# Predictions of a model fitted to DFT for real and hypothetical materials (not first-principles results)

Calculations on a Sc3Pt/a-HfO2 gate stack with ML-r2SCAN meta-GGA (remark: a learned potential made the glass) yield an unrelaxed W_sep of 3.81 J/m^2.
Calculations on a crystalline NbScN2/a-HfSiO4 gate stack, with 7 O/nm² at the interface with ML-r2SCAN meta-GGA (remark: a learned potential made the glass) yield an unrelaxed W_sep of 3.10 J/m^2.
With ML-r2SCAN meta-GGA, we obtain for a crystalline TaAlC2/a-Al2O3 gate stack (remark: a learned potential made the glass) an unrelaxed W_sep of 1.67 J/m^2.
With ML-r2SCAN meta-GGA, we obtain for a crystalline NbZr/a-ZrO2 gate stack (remark: a learned potential made the glass) an unrelaxed W_sep of 3.96 J/m^2.
With ML-r2SCAN meta-GGA, we obtain for a crystalline RuW/a-Al2O3 gate stack, with 7 O/nm² at the interface (remark: a learned potential made the glass) an unrelaxed W_sep of 1.69 J/m^2.
With ML-r2SCAN meta-GGA, we obtain for Sb3Pt on amorphous HfSiO4 (remark: a learned potential made the glass) an unrelaxed W_sep of 0.15 J/m^2.
Calculations on TaOs on amorphous ZrO2 with ML-r2SCAN meta-GGA (remark: a learned potential made the glass) yield an unrelaxed W_sep of 3.61 J/m^2.
Calculations on a Co3Ga/a-ZrO2 gate stack with ML-r2SCAN meta-GGA (remark: a learned potential made the glass) yield an unrelaxed W_sep of 1.28 J/m^2.
With ML-r2SCAN meta-GGA, we obtain for a crystalline WTiN2/a-HfO2 gate stack, with 7 O/nm² at the interface (remark: a learned potential made the glass) an unrelaxed W_sep of 4.45 J/m^2.
With ML-r2SCAN meta-GGA, we obtain for a largely disordered TlZn/a-ZrO2 gate stack, with 4.5 O/nm² at the interface (remark: a learned potential made the glass) an unrelaxed W_sep of 2.67 J/m^2.
Calculations on an Au3Tc/a-Al2O3 gate stack, with 2 O/nm² at the interface with ML-r2SCAN meta-GGA (remark: a learned potential made the glass) yield an unrelaxed W_sep of 1.50 J/m^2.
With ML-r2SCAN meta-GGA, we obtain for a Hf3Ca/a-ZrO2 gate stack (remark: a learned potential made the glass) an unrelaxed W_sep of 3.55 J/m^2.